# Output of a DFT surrogate for materials that may not exist (not calculations)

Rb₃U₃Ge₂O₁₃ (space group Cm, No. 8) by ML-r2SCAN+U shifted to the HSE06 gap => long-wavelength refractive index 1.8
HfNi6Sn (space group P4/mmm) by ML-r2SCAN meta-GGA => ε2 at 0.75 eV excluding the intraband (Drude) term 39
BaSi₇Sn₂W (space group P2₁/c, No. 14) by ML-r2SCAN meta-GGA => lattice vibrational free energy at 100 K 39 meV per atom
R-3m KTbS₂ (10-14) with a P4/nmm LaCuOS (001) overlayer by ML-r2SCAN+rVV10 with HSE06 band edges (remark: 4f levels left out) => conduction-band offset (film minus the substrate) 0.8 eV
SrY2Si3O10 (space group P-1) by ML-r2SCAN+rVV10 shifted to the HSE06 gap => limiting efficiency of a 0.5-micrometre-thick solar cell based on the direct absorption spectrum 0 %
Sr₂RhAl₃ (space group I-4m2, No. 119) by ML-r2SCAN meta-GGA => ρλ figure of merit along the worst transport axis 30 ×10⁻¹⁶ Ω m²
MgHg₂CdS₄ (space group I-42m, No. 121) by ML-r2SCAN meta-GGA => integrated molar absorption coefficient of the strongest IR band 945 km/mol
C₁₀H₈CdTe₁₁Zn (space group P2/c, No. 13) by ML-r2SCAN+rVV10 => estimated volume deformation potential of the minimum direct band gap 1.3 eV
BaCoSi (space group P4/nmm, No. 129) by ML-r2SCAN meta-GGA => absolute spin polarisation at the Fermi level 6 %
FeSbO3 (space group Pnma) by ML-r2SCAN+U => Debye temperature 497 K
Ti₂Pd₆Zn (space group C2/m, No. 12) by ML-r2SCAN meta-GGA => R at λ = 650 nm 57 %
Sn5PdAu2N (space group Cmc21) by ML-r2SCAN meta-GGA => electrical resistivity times electron MFP 23 ×10⁻¹⁶ Ω m²